Estimated by a model fitted to DFT

{"compound": "Cs₂HgO₂(001) deposited on Sr₄As₂O(001)", "method": "ML-predicted r²SCAN+rVV10", "work of separation [J/m²]": 0.47}
{"compound": "Pb(111) on Bi2O3(010) (bismite structure)", "method": "ML-predicted r²SCAN+rVV10", "remark": "this method failed a lab check: a work of adhesion's change between two substrates", "work of separation [J/m²]": 0.45}
{"compound": "I4/mcm CoSn2(101) on Fm-3m Co2FeGa(100)", "method": "ML-predicted r²SCAN+rVV10", "work of separation [J/m²]": 2.68}
{"compound": "P4/mmm MnGa(001) on F-43m ScAuSn(110)", "method": "ML-predicted r²SCAN+rVV10", "remark": "this method failed a lab check: work of separation", "work of separation [J/m²]": 2.82}
{"compound": "Sb(0001) deposited on TiRu(100)", "method": "ML-predicted r²SCAN+rVV10", "work of separation [J/m²]": 2.65}
{"compound": "AuSn(101̄0) deposited on SrNb₄O₆(001)", "method": "ML-predicted r²SCAN+rVV10", "work of separation [J/m²]": 1.07}
{"compound": "Cmcm CrB(010) on Fd-3m Ge(100)", "method": "ML-predicted r²SCAN+rVV10", "remark": "this method failed a lab check: work of separation", "work of separation [J/m²]": 3.91}
{"compound": "Ac(110) deposited on Ca(100)", "method": "ML-predicted r²SCAN+rVV10", "work of separation [J/m²]": 1.17}
{"compound": "Nb(110) deposited on BaO₂(001)", "method": "ML-predicted r²SCAN+rVV10", "remark": "this method failed a lab check: work of separation", "work of separation [J/m²]": 5.61}
{"compound": "Pt₂Si(101) deposited on CuAl(001)", "method": "ML-predicted r²SCAN+rVV10", "work of separation [J/m²]": 2.76}
{"compound": "NiAl(110) deposited on RbSmO₂(101̄4)", "method": "ML-predicted r²SCAN+rVV10", "remark": "this method failed a lab check: work of separation", "work of separation [J/m²]": 0.83}
{"compound": "TiAl(101) on O-terminated PtCoO₂(0001) (delafossite type)", "method": "ML-predicted r²SCAN+rVV10", "remark": "this method has passed no lab check, and failed one on pairs that react", "work of separation [J/m²]": 4.74}